Approximate values from a learned model for real and hypothetical materials (not first-principles results).

According to an ML model of the study of a defect (r²SCAN+rVV10, against HSE06's band edges), interstitial Ni in NaAgFe2S4 (Pm) (remark: further charges may be stable) has a defect formation energy at mid-gap under the most favorable growth conditions of 1.09 eV.

According to ML-r²SCAN with HSE06 band edges, the point defect O_i in Ho3Sc2Ga3O12 garnet (at the chemical potential limit most favorable to the defect) (remark: further charges may be stable) has an E_form (EF at midgap) of 2.60 eV.

According to ML-r²SCAN+rVV10 with HSE06 band edges, the point defect Pd_Ag in Ag2SnTeS2 (Imm2, #44) (at the chemical potential limit most favorable to the defect) (remark: further charges may be stable) has an E_form (EF at midgap) of 1.09 eV.

According to ML-r²SCAN with HSE06 band edges, Tb vacancy in TbDy4PSe6S4 (I41/acd) (in the growth that favours it most) (remark: further charges may be stable) has an E_form (EF at midgap) of 1.38 eV.